crystal; functional; remark; electron barrier from the first layer into the second [eV]
CdSe0.0625Te0.9375/Zn0.3125Mg0.6875Te on a (001) CdTe substrate; ML-HSE06 with spin–orbit coupling; this method failed a lab check; 0.83
Al0.3125Ga0.6875Sb/Al0.6875Ga0.3125P0.25Sb0.75 on a (001) InAs substrate; ML-HSE06 with spin–orbit coupling; this method failed a lab check; -0.10
In0.3125Ga0.6875As/In0.375Ga0.625As on GaAs0.9375Sb0.0625(001); ML-HSE06 with spin–orbit coupling; this method failed a lab check; -0.04
In0.0625Al0.9375As0.625P0.375/In0.0625Ga0.9375As0.75P0.25 on GaAs(001); ML-HSE06 with spin–orbit coupling; this method failed a lab check; 0.06
GaAs0.9375Sb0.0625/Al0.6875Ga0.3125As on a (110) AlAs substrate; ML-HSE06 with spin–orbit coupling; this method failed a lab check; 0.32
GaSb/In0.3125Al0.6875As on a (001) GaSb substrate; ML-HSE06 with spin–orbit coupling; this method failed a lab check; -0.09
AlAs0.0625P0.9375/GaP on GaAs(001); ML-HSE06 with spin–orbit coupling; this method failed a lab check; 0.32
MgS/Si0.25Ge0.75 on a (001) Ge substrate; ML-HSE06 with spin–orbit coupling; this method failed a lab check; -0.46
Si/Si0.40625Ge0.59375 on a (001) Ge substrate; ML-HSE06 with spin–orbit coupling; this method failed a lab check; 0.52
Hg0.5625Cd0.4375S0.75Se0.25/In0.0625Al0.9375As0.4375P0.5625 on a (001) GaP0.5Sb0.5 substrate; ML-HSE06 with spin–orbit coupling; this method failed a lab check; 1.07
In0.9375Al0.0625Sb/MgTe on a (001) CdTe substrate; ML-HSE06 with spin–orbit coupling; this method failed a lab check; 1.27
Si0.125Ge0.875/Ge on a (001) GaP substrate; ML-HSE06 with spin–orbit coupling; this method failed a lab check; 0.02
In0.25Ga0.75As/Al0.3125Ga0.6875As on GaAs(001); ML-HSE06 with spin–orbit coupling; this method failed a lab check; 0.49
Si0.59375Ge0.40625/Be on a (110) Si substrate; ML-HSE06 with spin–orbit coupling; this method failed a lab check; 0.15
In0.5625Ga0.4375As0.125Sb0.875/In0.1875Al0.8125As0.5Sb0.5 on a (001) In0.75Al0.25As substrate; ML-HSE06 with spin–orbit coupling; this method failed a lab check; 0.49
Al0.3125Ga0.6875Sb/In0.375Al0.625As0.875Sb0.125 on a (001) InP substrate; ML-HSE06 with spin–orbit coupling; this method failed a lab check; -0.31
GaAs/Hg0.375Zn0.625S on a (110) Ge substrate; ML-HSE06 with spin–orbit coupling; this method failed a lab check; -0.60
GaAs/In0.1875Al0.0625Ga0.75As0.375P0.625 on GaAs(001); ML-HSE06 with spin–orbit coupling; this method failed a lab check; 0.21
In0.25Al0.75Sb/InAs0.625P0.375 on a (110) CdSe0.6875Te0.3125 substrate; ML-HSE06 with spin–orbit coupling; this method failed a lab check; -1.47
In0.0625Al0.9375As/InSb on a (001) InP substrate; ML-HSE06 with spin–orbit coupling; this method failed a lab check; -0.25
AlAs/GaAs0.5P0.5 on a (110) GaAs substrate; ML-HSE06 with spin–orbit coupling; this method failed a lab check; 0.09
Zn0.4375Mg0.5625S0.6875Te0.3125/Zn0.875Cd0.125S0.3125Se0.6875 on a (001) GaAs substrate; ML-HSE06 with spin–orbit coupling; this method failed a lab check; -0.43
In0.25Al0.625Ga0.125Sb/In0.5Al0.0625Ga0.4375As on a (001) InP substrate; ML-HSE06 with spin–orbit coupling; this method failed a lab check; -0.78
In0.5Ga0.5As/MgS0.4375Te0.5625 on a (001) GaP0.375Sb0.625 substrate; ML-HSE06 with spin–orbit coupling; this method failed a lab check; 1.23
In0.8125Ga0.1875As0.3125P0.6875/In0.625Ga0.375As on GaSb(001); ML-HSE06 with spin–orbit coupling; this method failed a lab check; -0.29
Zn0.8125Cd0.1875S0.875Te0.125/Al0.9375Ga0.0625As0.6875P0.3125 on GaAs(001); ML-HSE06 with spin–orbit coupling; this method failed a lab check; 0.15
GaAs0.5625Sb0.4375/Zn0.375Cd0.1875Mg0.4375S0.6875Se0.3125 on a (001) InP substrate; ML-HSE06 with spin–orbit coupling; this method failed a lab check; 0.22
In0.25Ga0.75N/In0.1875Al0.5Ga0.3125N on a (0001) GaN substrate; ML-HSE06 with spin–orbit coupling; this method failed a lab check; 0.70
Al0.5Ga0.5As0.0625Sb0.9375/In0.875Al0.125As on a (001) CdS0.125Se0.875 substrate; ML-HSE06 with spin–orbit coupling; this method failed a lab check; -1.14
In0.8125Ga0.1875As/In0.4375Al0.5625As0.4375P0.5625 on GaAs0.125Sb0.875(001); ML-HSE06 with spin–orbit coupling; this method failed a lab check; 0.85
In0.1875Al0.8125As0.75P0.25/In0.125Al0.1875Ga0.6875As on a (001) Al0.8125Ga0.1875P substrate; ML-HSE06 with spin–orbit coupling; this method failed a lab check; 0.31
In0.5Al0.0625Ga0.4375As/AlAs0.5Sb0.5 on InP(001); ML-HSE06 with spin–orbit coupling; this method failed a lab check; 0.81